Estimates, from a fitted model

Figure 3. Structure of the cerium iridium selenide CeIrSe4 (I41/amd), whose ML-estimated highest optical phonon frequency is 220 cm⁻¹.

Figure 3. Structure of the bismuth antimonide Bi0.94Sb0.06, whose ML-estimated highest optical phonon frequency is 120 cm⁻¹.

Figure 3. Structure of intermetallic NdInAu1.6Ag0.4 (Fm-3m), whose ML-estimated highest optical phonon frequency is 160 cm⁻¹.

Figure 3. Structure of RbNbSi3O9, whose ML-estimated highest optical phonon frequency is 1100 cm⁻¹.

Figure 3. Structure of TlAg(CN)2, whose ML-estimated highest optical phonon frequency is 1600 cm⁻¹.

Figure 3. Structure of VB2Ni, whose ML-estimated highest optical phonon frequency is 810 cm⁻¹.

Figure 3. Structure of BaEr2H12S2O14, whose ML-estimated highest optical phonon frequency is 2800 cm⁻¹.